Estimates for ideal, clean interfaces

Im-3m W(110) on I-43d Cu15Si4(110) by ML-estimated r2SCAN+rVV10 → work of separation W_sep 4.29 J/m²
CuAu (110)/LaSb (100) stack by ML-estimated r2SCAN+rVV10 → work of separation W_sep 1.66 J/m²
Ibam Ti6Ge5(010) on Fd-3m LuRh2(100) by ML-estimated r2SCAN+rVV10 → work of separation W_sep 3.89 J/m²
LaSn₃ (111)/Ba₃MgNb₂O₉ (0001) stack by ML-estimated r2SCAN+rVV10 (remark: this method failed a lab check: work of separation) → work of separation W_sep 1.21 J/m²
Ag₄SiO₄ (101)/Li₂Se (111) stack by ML-estimated r2SCAN+rVV10 → work of separation W_sep 1.36 J/m²
Fm-3m Ag(110) on Pnma ThSe2(101) by ML-estimated r2SCAN+rVV10 (remark: this method failed a lab check: work of separation) → work of separation W_sep 0.86 J/m²
Co₂MnSi (111)/Ni₃S₂ (101̄1) stack by ML-estimated r2SCAN+rVV10 → work of separation W_sep 2.84 J/m²
V₂AlC (0001)/trigonal SiO₂ (101̄1) stack by ML-estimated r2SCAN+rVV10 (remark: this method failed a lab check: work of separation) → work of separation W_sep 3.32 J/m²